Approximate values: calculated results with some random noise added.

Our approximate r2SCAN meta-GGA estimate of the migration barrier (in all three dimensions) for C migration by the interstitial mechanism in Au (Fm-3m, fcc) is about 0.99 eV.
Modelling Geᵢ migration in GaP (q=+2) with approximate r2SCAN meta-GGA, one finds that the migration barrier (in all three dimensions) is about 1.8 eV.
We consider Na migration by the interstitial mechanism in GaAs (F-43m, zinc-blende, charge +1), for which the approximate HSE06 hybrid DFT migration barrier (in all three dimensions) is about 1.5 eV.
For Zrᵢ migration in BN (F-43m, zinc-blende, q=+2), the migration barrier (in all three dimensions) at the approximate HSE06 hybrid DFT level of theory is about 3.94 eV.
The migration barrier (along [0 0 1]) that approximate HSE06 hybrid DFT assigns to Niᵢ migration in ZrSiO₄ (I4₁/amd, zircon-type, q=0) is about 0.06 eV.
If you need the migration barrier (in all three dimensions) for diffusion of Al-site Ge via Al vacancies in AlAs (q=-2), approximate r2SCAN meta-GGA gives 2.00 eV.
For reference, the approximate r2SCAN meta-GGA migration barrier (in all three dimensions) for Zr migration by the interstitial mechanism in ZnSe (F-43m, zinc-blende, charge +1, unpaired electrons: 3) (remark: The search reached its limit of time before it had tried every likely hop, so a lower path is likelier than usual; If the spin changes on the way, to 1 unpaired electrons, the barrier in r2SCAN could be as low as 0.78 eV) is about 1.39 eV.
We consider diffusion of Si-site Te via Si vacancies in SiC (P6₃mc, 4H, q=-2), for which the approximate r2SCAN meta-GGA migration barrier (within the (0 0 1) plane) is 3.95 eV.
For the migration barrier (along [0 0 1]) of Pᵢ migration in SnO₂ (P4₂/mnm, rutile, q=+3) (remark: At the lowest form or the saddle a carrier is only weakly bound, and spreads over much of the supercell), approximate r2SCAN meta-GGA yields 2.00 eV.
The migration barrier (in all three dimensions) for Geᵢ migration in In₂O₃ (Ia-3, bixbyite, q=+4) (remark: r2SCAN's barrier changed by -0.67 eV from the smaller supercell to the larger, so it may not be converged in the cell's size), according to approximate r2SCAN meta-GGA, is about 1.32 eV.
Approximate r2SCAN meta-GGA migration barrier (within the (0 0 1) plane) for Inᵢ migration in AlN (q=+3) (remark: r2SCAN's barrier changed by +0.38 eV from the smaller supercell to the larger, so it may not be converged in the cell's size; In r2SCAN a form with the displaced host atom further from the guest, or the host further rearranged, lies up to 0.3 eV below the lowest compact form): 1.95 eV.
With exchange and correlation described by approximate r2SCAN meta-GGA, the migration barrier (in all three dimensions) for Mn migration by the interstitial mechanism in SrTiO3 (I4/mcm, tetragonal, charge +3, unpaired electrons: 4) is about 1.34 eV.
Entry for Coᵢ migration in InP (q=+1, unpaired electrons: 2) (remark: The search reached its limit of time before it had tried every likely hop, so a lower path is likelier than usual): approximate HSE06 hybrid DFT migration barrier (in all three dimensions) = 0.6 eV.
Method: approximate r2SCAN meta-GGA; property: migration barrier (in all three dimensions); structure: Bᵢ migration in ordered Si₀.₅Ge₀.₅ (F-43m, ordered zinc-blende, q=+1); value: about 0.72 eV.
The approximate r2SCAN meta-GGA result for the migration barrier (in all three dimensions) of Wᵢ migration in In₂O₃ (Ia-3, bixbyite, q=+4) (remark: In r2SCAN a form with the displaced host atom further from the guest, or the host further rearranged, lies up to 1.2 eV below the lowest compact form; If the spin changes on the way, to 2 unpaired electrons, the barrier in r2SCAN could be as low as 1.58 eV; If the spin changes on the way, to 2 unpaired electrons, the barrier in HSE06 could be as low as 1.50 eV) is 1.5 eV.
